Learned estimates of DFT results for possibly hypothetical materials:

[ML-r2SCAN shifted to the HSE06 gap + spin-orbit coupling] TlAgPo (space group Imm2): direct-transition absorption onset at α = 1 × 10⁴ cm⁻¹ = 0.7 eV
[ML-r2SCAN shifted to the HSE06 gap] Ra₂GeF₈ (space group C2/m): direct-transition absorption onset at α = 1 × 10⁴ cm⁻¹ = 8.1 eV
[ML-r2SCAN+rVV10 shifted to the HSE06 gap] C₉H₈Co₂O₇Se (space group P-1): direct-transition absorption onset at α = 1 × 10⁴ cm⁻¹ = 4.0 eV
[ML-r2SCAN shifted to the HSE06 gap] yttrium oxyselenide (space group P-3m1): direct-transition absorption onset at α = 1 × 10⁴ cm⁻¹ = 4.1 eV
[ML-r2SCAN shifted to the HSE06 gap] cobalt trifluoride (space group Fd-3m): direct-transition absorption onset at α = 1 × 10⁴ cm⁻¹ = 4.2 eV
[ML-r2SCAN shifted to the HSE06 gap] RhCdF₅ (space group P-4): direct-transition absorption onset at α = 1 × 10⁴ cm⁻¹ = 3.8 eV
[ML-r2SCAN+rVV10 shifted to the HSE06 gap] C12H8Br2Si (space group Cm): direct-transition absorption onset at α = 1 × 10⁴ cm⁻¹ = 3.7 eV
[ML-r2SCAN shifted to the HSE06 gap + spin-orbit coupling] CaBiAlS4 (space group P21/m): direct-transition absorption onset at α = 1 × 10⁴ cm⁻¹ = 2.1 eV
[ML-r2SCAN+rVV10 shifted to the HSE06 gap] SnOsH2F8 (space group C2/m): direct-transition absorption onset at α = 1 × 10⁴ cm⁻¹ = 3.0 eV
[ML-r2SCAN shifted to the HSE06 gap + spin-orbit coupling] BaB3N3F2 (space group P-1): direct-transition absorption onset at α = 1 × 10⁴ cm⁻¹ = 5.7 eV
[ML-r2SCAN+U shifted to the HSE06 gap] GeSc₂Sb₂P₆O₂₄ (space group P2₁/c): direct-transition absorption onset at α = 1 × 10⁴ cm⁻¹ = 5.3 eV
[ML-r2SCAN shifted to the HSE06 gap] Zn2Ni6As6SO22 (space group I-42d): direct-transition absorption onset at α = 1 × 10⁴ cm⁻¹ = 4.3 eV
[ML-r2SCAN+U shifted to the HSE06 gap] VNiFrF₆ (space group Imma): direct-transition absorption onset at α = 1 × 10⁴ cm⁻¹ = 4.9 eV
[ML-r2SCAN+rVV10 shifted to the HSE06 gap] Ga₂TlCsCl₈ (space group R-3): direct-transition absorption onset at α = 1 × 10⁴ cm⁻¹ = 5.8 eV
[ML-r2SCAN+rVV10 shifted to the HSE06 gap] Sr₂OBr₂ (space group R-3m): direct-transition absorption onset at α = 1 × 10⁴ cm⁻¹ = 5.3 eV
[ML-r2SCAN+U+rVV10 shifted to the HSE06 gap] ScFeRbCl₆ (space group P-31m): direct-transition absorption onset at α = 1 × 10⁴ cm⁻¹ = 4.3 eV